Wherever a method is named below, the value is a machine-learned estimate of what it would give, not a calculation or measurement. Some random noise has been added.

For the H-Fe pair (H_O–Feᵢ) in zinc(II) oxide, we find the ML-HSE06 binding energy of the complex (neutral pair from neutral constituents, isolated defects minus complex) to be 1.3 eV.
Estimated binding energy Eb for neutral defects (positive = bound) for a substitutional Fe impurity at the Al site paired with an O monovacancy in alpha-Al2O3 (ML-HSE06): 1.3 eV.
In the ML-HSE06 description of the vanadium interstitial neighboring the Cu interstitial in baddeleyite (zirconia), the E_bind for neutral defects (energy cost of separating the pair) is 0.17 eV.
Result for the beryllium-ruthenium pair (Be(Y)–Ru(i)) in cubic yttrium oxide (Ia-3), ML-HSE06 level, pair binding energy for neutral pair from neutral constituents (positive means attraction): about 5.1 eV.
Estimated binding energy of the complex (neutral defects, energy released on pairing) for a Sc interstitial next to Zn on the In site (Scᵢ–Zn_In) in bixbyite In₂O₃ (Ia3̄) (ML-HSE06): 4.12 eV.
System: the complex formed by a Ta interstitial defect and a Ru interstitial defect (Ta_i–Ru_i) in B3 AlAs; functional: ML-HSE06; binding energy (positive if they attract) (between neutral defects): 1.7 eV.
